Estimated by a model fitted to DFT

| crystal | theory | remark | result |
|---|---|---|---|
| MAX-phase Ti2AlN(0001)/rhombohedral CuInO2(01-12) | ML-estimated r2SCAN+rVV10 | this method failed a lab check: work of separation | work of separation (WoS) 3.7 J/m^2 |
| B27-TiB(001)/hexagonal PtSn(10-10) | ML-estimated r2SCAN+rVV10 | - | work of separation (WoS) 2.7 J/m^2 |
| orthorhombic MgTi2O5(001)/wurtz-stannite Cu2MgSiS4(010) | ML-estimated r2SCAN+rVV10 | - | work of separation (WoS) 0.5 J/m^2 |
| monoclinic ZrS3(001)/tetragonal HfO2(001) | ML-estimated r2SCAN+rVV10 | - | work of separation (WoS) 0.3 J/m^2 |
| trigonal CaSb2O6(10-12)/rhombohedral LaAlO3(01-12) | ML-estimated r2SCAN+rVV10 | - | work of separation (WoS) 1.7 J/m^2 |
| orthorhombic V6Si5(010)/bcc K(100) | ML-estimated r2SCAN+rVV10 | - | work of separation (WoS) 1.1 J/m^2 |
| orthorhombic Co2Si(001)/L12 HfIr3(111) | ML-estimated r2SCAN+rVV10 | - | work of separation (WoS) 4.7 J/m^2 |
| tetragonal TaP(101)/chalcopyrite AgAlTe2(101) | ML-estimated r2SCAN+rVV10 | this method failed a lab check: work of separation | work of separation (WoS) 1.5 J/m^2 |
| Pm-3m YAg(100) on P63mc Ru7B3(10-10) | ML-estimated r2SCAN+rVV10 | - | work of separation (WoS) 4.6 J/m^2 |
| P4/mmm TaRu(110) on P63mc CdS(10-10) | ML-estimated r2SCAN+rVV10 | this method failed a lab check: work of separation | work of separation (WoS) 2 J/m^2 |
| Im-3m Mo(100) on P4/mbm Ta3B2(100) | ML-estimated r2SCAN+rVV10 | - | work of separation (WoS) 6.4 J/m^2 |
| cubic ZrC(100)/hexagonal ZnO(10-10) | ML-estimated r2SCAN+rVV10 | this method failed a lab check: work of separation | work of separation (WoS) 1.7 J/m^2 |
| D03 Fe3Al(100)/orthorhombic Pd2B(010) | ML-estimated r2SCAN+rVV10 | - | work of separation (WoS) 3.9 J/m^2 |
| orthorhombic TiSi(210)/cubic MgAu(100) | ML-estimated r2SCAN+rVV10 | - | work of separation (WoS) 2.1 J/m^2 |
| hexagonal Be(0001)/perovskite CaSnO3(001) | ML-estimated r2SCAN+rVV10 | this method failed a lab check: work of separation | work of separation (WoS) 2.9 J/m^2 |
| cubic NbN(100)/tetragonal TiSb2(101) | ML-estimated r2SCAN+rVV10 | - | work of separation (WoS) 1.4 J/m^2 |
| hexagonal Nb5N6(10-12)/cubic LuPd(100) | ML-estimated r2SCAN+rVV10 | - | work of separation (WoS) 3.4 J/m^2 |
| Fm-3m Pd(110) on P2/c YTaO4(001) | ML-estimated r2SCAN+rVV10 | this method failed a lab check: work of separation | work of separation (WoS) 1.3 J/m^2 |
| hexagonal CuS(0001)/cubic NbN(100) | ML-estimated r2SCAN+rVV10 | - | work of separation (WoS) 1.8 J/m^2 |
| Bi(0001) on C-ended Ti3AlC(111) (antiperovskite structure) | ML-estimated r2SCAN+rVV10 | this method has passed no lab check, and failed one on pairs that react | interfacial cleavage energy 1.1 J/m^2 |
| bcc Mo(110)/cubic TiW(111) [bcc (111)] | ML-estimated r2SCAN+rVV10 | - | work of separation (WoS) 4.8 J/m^2 |
| Tl(0001)–CrB-type TaB(111) interface | ML-estimated r2SCAN+rVV10 | this method has passed no lab check, and failed one on pairs that react | interfacial cleavage energy 1.7 J/m^2 |
| β-Mn-type Mo3Al2C(110)/orthorhombic Sc2Se3(001) | ML-estimated r2SCAN+rVV10 | this method failed a lab check: work of separation | work of separation (WoS) 1.4 J/m^2 |
| orthorhombic Cu2GeTe3(101)/orthorhombic InS(101) | ML-estimated r2SCAN+rVV10 | this method failed a lab check: work of separation | work of separation (WoS) 0.7 J/m^2 |
| orthorhombic GeSe(001)/cubic Cu3NbS4(110) | ML-estimated r2SCAN+rVV10 | - | work of separation (WoS) 0.5 J/m^2 |
| Fm-3m TbTe(100) on Cmcm TiSi2(001) | ML-estimated r2SCAN+rVV10 | - | work of separation (WoS) 1.2 J/m^2 |
| hexagonal Hf5Si3(0001)/orthorhombic NiGe(101) | ML-estimated r2SCAN+rVV10 | - | work of separation (WoS) 3.7 J/m^2 |
| monoclinic SrGa4O7(100)/trigonal Te(10-10) | ML-estimated r2SCAN+rVV10 | - | work of separation (WoS) 0.4 J/m^2 |
| Mo(110) on ZnF2(100) (rutile structure) | ML-estimated r2SCAN+rVV10 | this method has passed no lab check, and failed one on pairs that react | interfacial cleavage energy 1.7 J/m^2 |
| R-3 ZnSnF6(01-12) on P21/m HfS3(001) | ML-estimated r2SCAN+rVV10 | - | work of separation (WoS) 0.2 J/m^2 |
| tetragonal MnPd(101)/tetragonal BaNb4O6(001) | ML-estimated r2SCAN+rVV10 | - | work of separation (WoS) 1.6 J/m^2 |
| orthorhombic Fe3Al2Si4(010)/cubic YP(100) | ML-estimated r2SCAN+rVV10 | - | work of separation (WoS) 1.4 J/m^2 |